Estimated by a model fitted to DFT

estimated HSE06 hybrid DFT run on monoclinic HfO2, defect pair of the O vacancy and a Br dopant on an O site (remark: shallow levels aren't counted) finished: charge-state transition level (0/−1) referenced to the VBM = 5 eV